Machine-learning estimates, not calculations

zinc-blende GaAs (F-43m), Al on Ga's site next to Sr on Ga's site | ML-predicted HSE06 (remark: shallow levels aren't counted) | E(+/0) - E_VBM 0.03 eV
alpha-Al₂O₃, magnesium–fluorine complex (Mg(Al)–Fᵢ) | ML-HSE06 (remark: shallow levels aren't counted) | E(0/-) - E_VBM 1.3 eV
4H-SiC (P63mc), Bi on C's site next to interstitial Mn | estimated HSE06 | E_bind for Bi(C)⁺ + Mnᵢ²⁺ → (Bi(C)–Mnᵢ)³⁺ (energy released on pairing) -0.55 eV
monoclinic ZrO₂ (P2₁/c, No. 14), aluminum–potassium complex (Al(Zr)–Kᵢ) | ML-HSE06 | E_bind for Al(Zr)⁻ + Kᵢ⁺ → (Al(Zr)–Kᵢ)⁰ (energy released on pairing) 0.97 eV
quartz (SiO₂) (P3₂21, No. 154), arsenic–scandium complex (AsSi–ScSi) | ML-HSE06 (remark: shallow levels aren't counted) | E(0/2-) - E_VBM 5.36 eV
monoclinic HfO₂ (P2₁/c, No. 14), fluorine–chromium complex (F(O)–Crᵢ) | estimated HSE06 (remark: shallow levels aren't counted) | E(5+/4+) - E_VBM 0.87 eV
w-AlN, sodium–chlorine complex (Na(Al)–Clᵢ) | estimated HSE06 (remark: shallow levels aren't counted) | E_CBM - E(+/0) 4.79 eV
cubic Sc₂O₃ (Ia3̄, No. 206), aluminum–beryllium complex (AlSc–BeSc) | estimated HSE06 (remark: shallow levels aren't counted) | E(2+/+) - E_VBM 0.56 eV
CuAu-I ordered InGaAs₂ (P4̄m2, No. 115), vacancy–oxygen complex (V(As)–Oᵢ), ordered alloy | surrogate HSE06 | E_bind for V(As)⁺ + Oᵢ⁰ → (V(As)–Oᵢ)⁺ (energy released on pairing) 1.26 eV
zinc-blende InP (F-43m), Ga on P's site next to S on P's site | estimated HSE06 | E_bind for EF = Ev + Eg/2 (energy released on pairing) 0.26 eV
zinc-blende GaSb (F4̄3m, No. 216), copper–zinc complex (CuGa–ZnGa) | estimated HSE06 | E_bind for Cu(Ga)⁻ + Zn(Ga)⁻ → (Cu(Ga)–Zn(Ga))²⁻ (energy released on pairing) -0.2 eV
wurtzite ZnO (P63mc), Re on Zn's site next to a vacancy of Zn | estimated HSE06 | E_bind for Re(Zn)²⁺ + V(Zn)²⁻ → (Re(Zn)–V(Zn))⁰ (energy released on pairing) 2.17 eV